Estimates, from a fitted model

ML-estimated band-gap energy [electron volts]
AgBSe2 | 2.8
Mg0.41Zn0.59O | 4.2
Zr1.12Ir0.784Rh0.196Sb0.9 | 1.6
Sr3N0.92O0.06Ta0.02Sb0.98 | 1.1
SmYb0.97Ho0.03O3 (Pnma) | 4.1
EuCeTlS3 | 1.8
Sb0.8TeP0.2I | 1.2
LaCsCdSe3 | 2.7
CsIn(PbS3)2 | 1.9
Ba2SiTe2S2 | 2.4
Eu3Ag2Si2Se8 | 2.2
SrSn0.9HgGe0.1S4 | 2.7
RbLaTe4 | 1.0
Mn0.85Zn0.15Ta2La2O9 | 3.3
Gd5Br0.9I0.1O7 | 5.2
MgZr0.12Ti0.88O3 | 3.9